Estimates, from a fitted model

For each compound: ML-estimated lattice constant a [Å]; ML-estimated Debye temperature [K]; ML-estimated bulk modulus B [GPa]; ML-estimated thermal conductivity κ [W/(m K)]; ML-estimated point of fusion [kelvin]
Dy2YTaO7 (Fd-3m) | 9.19 450 158 1.15 2465
Pb0.4Ca0.3Ba0.018Sr0.282SO4 (I41/a) | 5.934 350 65 1.53 1140
HoCuMg0.4Zn0.6As2 (P-3m1) | 4.137 290 70 2.27 1535
ZnFe1.68Ga0.32O4 (Fd-3m) | 8.46 550 180 6.3 1685
Zn0.83Cd0.17S (P63mc) | 3.854 310 73 5.1 1712
Li2SnH6O6 (R-3) | 5.826 470 45.2 2.41 811
Tb0.89Y0.11RuIn5 (P4/mmm) | 4.593 240 79 37.4 1400
MnCu5Ge (P4/mmm) | 4.949 330 123 28.4 1093
Cs1.84Tl0.16PtI6 (Fm-3m) | 11.49 100 13.8 0.51 758
LiCeS2 (I41/amd) | 5.121 320 60 2.12 1875
BaPdF6 (R-3) | 7.55 260 44.8 1.40 884
Dy0.081Ta0.729CoSb (F-43m) | 7.01 320 148 3.04 1678
Gd3Fe2C6 (P63/m) | 7.31 400 132 7.4 1929
Fe5MgP (P4/mmm) | 5.140 400 128 14.7 1407
TbCrSi3 (P63/mmc) | 6.120 410 110 5.4 1598
La5Sn3Cl0.71F0.29 (P63/mcm) | 10.50 200 57 0.96 1761